At the ML-r²SCAN with HSE06 band edges level, substitutional chlorine on the sulfur site in Mg$_{3}$GaS$_{6}$ [#148] (growth conditions most conducive to defect formation) (remark: further charges may be stable) shows a formation energy with Fermi level in mid gap of 0.79 eV. According to an ML model of the study of a defect (r²SCAN, against HSE06's band edges), substitutional magnesium on the gallium site in GaAs [#216] (remark: further charges may be stable) has a defect's formation energy in mid-gap, under the growth that favours it of 0.34 eV.